Learned estimates of DFT results for known or invented materials (not first-principles results):

When Y8BSe4S3 in R-3m, no. 166 is calculated with ML-r²SCAN+rVV10, the solar absorptance αs (opaque) is 53 %. When the scandium nickel zinc germanide Sc2Ni6ZnGe in C2/m, no. 12 is calculated with ML-r2SCAN meta-GGA, the solar absorptance αs (opaque) is 37 %. We ran ML-r2SCAN meta-GGA on LaYAl10Ni12 intermetallic in Cmmm, no. 65 and found that its solar absorptance αs (opaque) is 40 %. We ran ML-r²SCAN+rVV10 on the indium gallium arsenide In6GaAs2 in P-4c2, no. 116 and found that its solar absorptance αs (opaque) is 31 %. When the platinum aluminum germanide Pt11AlGe24 in P2/m, no. 10 is calculated with ML-r2SCAN meta-GGA, the solar absorptance αs (opaque) is 44 %. We ran ML-r2SCAN meta-GGA on the magnesium tin silicide Mg8Sn2Si in C2/m, no. 12 and found that its solar absorptance αs (opaque) is 34 %. When SrIn6 in P4/nbm is calculated with ML-r2SCAN meta-GGA, the solar absorptance αs (opaque) is 32 %. When Cu5AuGa2 in I4/mmm is calculated with ML-r2SCAN meta-GGA, the solar absorptance αs (opaque) is 23 %. We ran ML-r2SCAN meta-GGA on HfZr2InC in P4/mmm and found that its solar absorptance αs (opaque) is 52 %. We ran ML-r2SCAN meta-GGA on CaPd4Ga3 intermetallic in R-3m, no. 166 and found that its solar absorptance αs (opaque) is 32 %. When Sc10Zn3Ga3 intermetallic in P-62m, no. 189 is calculated with ML-r2SCAN meta-GGA, the solar absorptance αs (opaque) is 43 %. We ran ML-r2SCAN meta-GGA on the lanthanum rhodium boride La2Rh5B4 in Fmmm, no. 69 and found that its solar absorptance αs (opaque) is 47 %. When CrRh2Ag2 intermetallic in Cmmm, no. 65 is calculated with ML-r2SCAN meta-GGA, the solar absorptance αs (opaque) is 29 %. We ran ML-r2SCAN meta-GGA on SrNbMg2 intermetallic in I4/mmm, no. 139 and found that its solar absorptance αs (opaque) is 42 %. When YScPd4 intermetallic in Cmcm, no. 63 is calculated with ML-r2SCAN meta-GGA, the solar absorptance αs (opaque) is 45 %. When ScAg2Pd9 intermetallic in P4/mmm, no. 123 is calculated with ML-r2SCAN meta-GGA, the solar absorptance αs (opaque) is 34 %.